Read every value below as a machine-learned estimate of what the stated method would give, not as a calculation or measurement. Some random noise has been added.

Result for an extra N atom between lattice sites in the interfacial region of RuO2/Si(001) (remark: an idealized interface), ML-predicted r2SCAN level, bulk-to-interface transfer energy (dopant energy at the best interface site minus that in the semiconductor): -3.41 eV.
The value we adopt for the ML-predicted r2SCAN+rVV10 work of separation (relaxed separated slabs minus the joined interface, per unit area, with the impurity on its preferred side) of a layer of Rh(111) on a substrate of monazite-type LaPO4(010) with Cl impurities at 5.8e14 cm⁻² sandwiched between them (remark: this method failed a lab check: a work of adhesion's change between two substrates) is 0.55 J/m2.
The predicted pair binding energy (energy of the isolated neutral defects minus that of the neutral pair) for Pt on the Al sublattice in the first coordination shell of a single Pt interstitial in α-Al2O3, using ML-predicted HSE06, is 1.56 eV.
Density functional theory with ML-predicted r2SCAN puts the energy of segregation (dopant at the optimal interface site minus dopant in the semiconductor) for F at an interstitial site at the interface between Ca and Si(001) (remark: an idealized interface) at -4.6 eV.
Applied to the first-neighbour pair formed by Bi on the Se sublattice and an empty W lattice site in bulk 2H-WSe2, ML-predicted HSE06 gives the pair binding energy (energy of the isolated neutral defects minus that of the neutral pair) as 1.0 eV.
For HfO2(-111) (baddeleyite structure) coated with Pd(001), with 1.1e15 atoms/cm² of C at the boundary (remark: not checked against measurements), the ML-predicted r2SCAN relaxed separation energy per unit area is about 0.4 J/m².
Applied to substitutional Mn on the W site as a nearest neighbour of one N atom adsorbed on the sheet in monolayer WSe2, ML-predicted HSE06 gives the association energy (energy released on pairing, with all species neutral) as about 0.60 eV.
Using ML-predicted r2SCAN, we find that the interfacial segregation energy for substitutional P on the Si site at the interface that Si(111) forms with YGa2 (remark: an idealized interface) is -0.71 eV.
